At the ML-r²SCAN level, BMn2NSc in Cmcm shows an imaginary part of the interband dielectric function at 1.25 eV of 28.3.
According to ML-r²SCAN, ErGaAg2Hg2 in C2 has an imaginary part of the interband dielectric function at 1.25 eV of 37.1.
At the ML-r²SCAN level, Nb2MoAl9 in P4/mmm shows an imaginary part of the interband dielectric function at 1.25 eV of 23.7.
According to ML-r²SCAN, Ta4BTe5 in C2/m has an imaginary part of the interband dielectric function at 1.25 eV of 14.3.
At the ML-r²SCAN level, PdSrZn3 in Cmcm shows an imaginary part of the interband dielectric function at 1.25 eV of 32.4.
At the ML-r²SCAN level, Pd5ZnZr in P4/mmm shows an imaginary part of the interband dielectric function at 1.25 eV of 9.9.
At the ML-r2SCAN+rVV10 level, PdCrSe3 in P63/mcm shows an imaginary part of the interband dielectric function at 1.25 eV of 17.5.
According to ML-r²SCAN, LaNiCuIn5 in Imm2 has an imaginary part of the interband dielectric function at 1.25 eV of 39.3.
At the ML-r²SCAN level, Pr2Ni3PtSb4 in P-4m2 shows an imaginary part of the interband dielectric function at 1.25 eV of 22.1.
At the ML-r²SCAN level, La2Ru2In3 in C2/m shows an imaginary part of the interband dielectric function at 1.25 eV of 25.3.
According to ML-r²SCAN, YZn2Ga2Ni2 in Amm2 has an imaginary part of the interband dielectric function at 1.25 eV of 26.4.
According to ML-r2SCAN+rVV10, Ru2Te2Y5 in Cmce has an imaginary part of the interband dielectric function at 1.25 eV of 19.0.
According to ML-r²SCAN, Fe3GePt2Sc2 in Cm has an imaginary part of the interband dielectric function at 1.25 eV of 31.2.
At the ML-r²SCAN level, Ge3La3Rh in Cmmm shows an imaginary part of the interband dielectric function at 1.25 eV of 21.8.
At the ML-r²SCAN level, Ag5Ca6Si in Cmmm shows an imaginary part of the interband dielectric function at 1.25 eV of 19.4.
At the ML-r²SCAN level, GaMoSb in P1 shows an imaginary part of the interband dielectric function at 1.25 eV of 17.9.
At the ML-r²SCAN level, InVIr2 in Pmma shows an imaginary part of the interband dielectric function at 1.25 eV of 35.6.
At the ML-r²SCAN level, AlGe2Hf3Ir3 in P-62m shows an imaginary part of the interband dielectric function at 1.25 eV of 18.8.
At the ML-r²SCAN level, Ca4Mn in I4/m shows an imaginary part of the interband dielectric function at 1.25 eV of 18.0.
According to ML-r2SCAN+rVV10, Bi4PdRh in P21/c has an imaginary part of the interband dielectric function at 1.25 eV of 46.1.
According to ML-r²SCAN, NiPtRhSn in F-43m has an imaginary part of the interband dielectric function at 1.25 eV of 25.4.
According to ML-r²SCAN, CoMgPtZn in F-43m has an imaginary part of the interband dielectric function at 1.25 eV of 39.5.
At the ML-r²SCAN level, Sc5ZrN6 in C2/m shows an imaginary part of the interband dielectric function at 1.25 eV of 0.199.
According to ML-r²SCAN, HfPt12Al3 in P4/mmm has an imaginary part of the interband dielectric function at 1.25 eV of 25.4.
At the ML-r²SCAN level, Ti15MnGa12Co4 in P6/mmm shows an imaginary part of the interband dielectric function at 1.25 eV of 31.7.
At the ML-r2SCAN+rVV10 level, AsHf3Nb5Se9 in P3m1 shows an imaginary part of the interband dielectric function at 1.25 eV of 11.7.
According to ML-r²SCAN, AlMn2Mo in P4/mmm has an imaginary part of the interband dielectric function at 1.25 eV of 22.3.
According to ML-r2SCAN+rVV10, Bi4NiRh in P-3m1 has an imaginary part of the interband dielectric function at 1.25 eV of 37.7.
At the ML-r²SCAN level, NiTi2V2 in I4/mmm shows an imaginary part of the interband dielectric function at 1.25 eV of 40.6.
At the ML-r²SCAN level, LaAlIrSn2 in P4/nmm shows an imaginary part of the interband dielectric function at 1.25 eV of 19.6.
According to ML-r²SCAN, AuGePt in Pm has an imaginary part of the interband dielectric function at 1.25 eV of 30.3.
According to ML-r2SCAN+rVV10, CaSnS2 in P4/mmm has an imaginary part of the interband dielectric function at 1.25 eV of 8.4.